Estimates from a network trained on simulations for real and hypothetical materials (not calculations):

| Crystal | Space group | System | Functional | Remark | Transition level ε(1+/0) measured down from the CBM [eV] |
|---|---|---|---|---|---|
| Sr2NF | Fd-3m | Se on N's site | ML-DD-RSH-CAM | further charges may be stable | 0.27 |